Rough figures, taken from calculations and perturbed at random.

For a Σ7(123) grain boundary in W with H in hole 1, the E_seg per defect expected from approximate LDA (VASP, on a learned potential's structure) is about -0.97 eV.
In approximate DFT (r2SCAN), the shift of the VBO and CBO (In0.5Al0.5P − In0.5Ga0.5P) associated with an interfacial B impurity occupying the Al, Ga or In site in the In0.5Al0.5P-on-In0.5Ga0.5P(001) heterostructure (0.78·10¹⁴ at./cm²) is 0.0 eV.
For CaI2 on MoSi2N4 (remark: this method failed a lab check: barrier for holes), we find the approximate r2SCAN+rVV10 with HSE06 band edges VBO (MoSi2N4 − CaI2) to be about 1.12 eV.
Based on approximate DFT (r2SCAN), the migration barrier Em in the [0 1 0] direction for N migration by the interstitial mechanism in Ga2O3 (C2/m, β-phase, charge +3) is estimated at about 0.8 eV.
In the approximate DFT (r2SCAN) description of Mg_Ge or Mg_Si at the interface between Si and the Si0.75Ge0.25(001) substrate (1.66·10¹⁴ at./cm²) (remark: the alloy is an ordered stand-in), the ΔE (replacing Si in Si0.75Ge0.25 atomic layer 6, with respect to the main interface site) is 0.0 eV.
In this work, the p-type Schottky barrier height for the amorphous HfSiO4–crystalline TaTiN2 interface, with 4.5 O/nm² at the interface (remark: a learned potential made the glass; doubtful) at the approximate r2SCAN with HSE06 band edges level is 3.1 eV.
What does approximate DFT (r2SCAN) give for the dopant energy in bulk In0.5Al0.5As relative to bulk InP of Si in place of Al or In at the interface of In0.5Al0.5As on InP(001) (1.43×10¹⁴ per cm²)? 0.2 eV.
If approximate DFT (r2SCAN) is used for As_{N}–Mg_{Ga} in wurtzite GaN (remark: As_N–Mg_Ga(+3) has rearranged away from the named sites; As_N–Mg_Ga can rearrange into a lower defect), the resulting metastable charge-state transition level (+3/+2) referenced to the VBM is about -0.86 eV.
For the Zn–vacancy pair moving on the Ga sublattice in zinc-blende GaAs (net charge -4) (remark: The guest and the vacancy have formal charges of one sign, so they may repel, and be kept together only by the definition), approximate DFT (r2SCAN) gives the energy of the highest saddle point for an impurity jump as about 1.8 eV.
Note on an YSb(100) [Fm-3m]/B2O3(01-11) [P3121] stack (remark: this method failed a lab check: work of separation): ideal work of separation (W_sep) with approximate r2SCAN+rVV10 is 0.24 J m-2.
Evaluating the ideal work of separation (W_sep) for Fm-3m PrH2(111) on P-6m2 GaSe(0001) (remark: this method failed a lab check: work of separation) with approximate r2SCAN+rVV10 gives 0.71 J m-2.
The table lists the approximate hybrid DFT (HSE06) metastable charge-state transition level (+6/+5) referenced to the VBM for C_{O} in monoclinic ZrO2 (P21/c, No. 14) (remark: C_O(+6) may not be converged) as about 2.9 eV.
System: Ga_{Zr}–La_{Zr} in m-ZrO2 (remark: the host may rearrange around Ga_Zr–La_Zr(0)); functional: approximate hybrid DFT (HSE06); charge-state transition level (0/−2) under the CBM: about 3.88 eV.
For Pt in Al at 500 K, the minimum segregation energy at the approximate DFT (r2SCAN) level of theory is about -0.87 eV.
In the approximate DFT (r2SCAN) description of Br_{i} diffusion in wurtzite BeO (singly negative), the migration barrier for 3D percolation is 2.44 eV.
If you need the energy change on moving the impurity from the main interface site to a substitutional site in the first silicon atomic layer for Si0.5Ge0.5 on (110) Si with Tl substitution for either Ge or Si at the interface (1.19·10¹⁴ at./cm²) (remark: the alloy is an ordered stand-in), approximate DFT (r2SCAN) gives 0.10 eV.
The rigid work of separation for 1L-PdSe2 in contact with Zn(10-10), according to approximate r2SCAN+rVV10, is 0.53 J m-2.
